Q: What does ML-r2SCAN+rVV10 give for Al(111) on GeO2(101) (rutile structure) (remark: this method failed a lab check)?
A: The contact angle (CA) is 13 °.

Q: What does ML-r2SCAN+rVV10 give for the Ta2C(01−12)/CuPd(110) interface (remark: this method failed a lab check)?
A: The contact angle (CA) is 15 °.

Q: What does ML-r2SCAN+rVV10 give for the NiSi2(111)/Pt3Sn(111) interface (remark: this method failed a lab check)?
A: The contact angle (CA) is 42 °.

Task: estimate the ML-r2SCAN+rVV10 result for Nb(110) on NbSi2(0001) (C40 structure) (remark: this method failed a lab check).
Answer: contact angle (CA) 28 °

Q: What does ML-r2SCAN+rVV10 give for Sb(0001) on MoB(110) (α-MoB structure) (remark: this method failed a lab check)?
A: The contact angle (CA) is 0 °.

Q: What does ML-r2SCAN+rVV10 give for the MgWO4(010)/Hf(0001) interface (remark: this method failed a lab check)?
A: The contact angle (CA) is 89 °.

Q: What does ML-r2SCAN+rVV10 give for Zn(0001) on PbWO4(101) (scheelite structure) (remark: this method failed a lab check)?
A: The contact angle (CA) is 104 °.

Q: What does ML-r2SCAN+rVV10 give for CoAl(110) on C(0001) (graphite structure) (remark: this method failed a lab check)?
A: The contact angle (CA) is 148 °.

Q: What does ML-r2SCAN+rVV10 give for the ZrN(001)/CuPd(110) interface (remark: this method failed a lab check)?
A: The contact angle (CA) is 60 °.

Q: What does ML-r2SCAN+rVV10 give for Tl(0001) on GeO2(101) (rutile structure) (remark: this method failed a lab check)?
A: The contact angle (CA) is 27 °.

Q: What does ML-r2SCAN+rVV10 give for the Mg-ended MgB2(0001)/Sn(100) interface (remark: this method failed a lab check)?
A: The contact angle (CA) is 2 °.

Q: What does ML-r2SCAN+rVV10 give for the Nb2O5(100)/Pt3Sn(111) interface (remark: this method failed a lab check)?
A: The contact angle (CA) is 120 °.

Task: estimate the ML-r2SCAN+rVV10 result for the RhSi(110)/Cu(001) interface (remark: this method failed a lab check).
Answer: contact angle (CA) 61 °

Q: What does ML-r2SCAN+rVV10 give for Ag(111) on Mo-ended Mo3Si(110) (A15 structure) (remark: this method failed a lab check)?
A: The contact angle (CA) is 6 °.

Q: What does ML-r2SCAN+rVV10 give for Mo(110) on SnO2(100) (rutile structure) (remark: this method failed a lab check)?
A: The contact angle (CA) is 92 °.

Q: What does ML-r2SCAN+rVV10 give for the V-ended V3Si(001)/Ag(001) interface (remark: this method failed a lab check)?
A: The contact angle (CA) is 9 °.

Q: What does ML-r2SCAN+rVV10 give for Ag(111) on SiC(110) (zinc blende structure) (remark: this method failed a lab check)?
A: The contact angle (CA) is 58 °.

Q: What does ML-r2SCAN+rVV10 give for the LiNbO3(11−20)/TiN(001) interface (remark: this method failed a lab check)?
A: The contact angle (CA) is 94 °.

Q: What does ML-r2SCAN+rVV10 give for the Ta3N5(011)/Cu3Au(111) interface (remark: this method failed a lab check)?
A: The contact angle (CA) is 102 °.

Task: estimate the ML-r2SCAN+rVV10 result for the Pd-ended PdCoO2(0001)/Bi(0001) interface (remark: this method failed a lab check).
Answer: contact angle (CA) 0 °

Task: estimate the ML-r2SCAN+rVV10 result for the baddeleyite-type HfO2(−111)/Ce(001) interface (remark: this method failed a lab check).
Answer: contact angle (CA) 76 °

Q: What does ML-r2SCAN+rVV10 give for the BeAl2O4(100)/Ni(001) interface (remark: this method failed a lab check)?
A: The contact angle (CA) is 107 °.

Task: estimate the ML-r2SCAN+rVV10 result for the Al-ended Ti2AlN(0001)/Re(0001) interface (remark: this method failed a lab check).
Answer: contact angle (CA) 69 °

Q: What does ML-r2SCAN+rVV10 give for the N-ended Ta2N(0001)/Pt(111) interface (remark: this method failed a lab check)?
A: The contact angle (CA) is 83 °.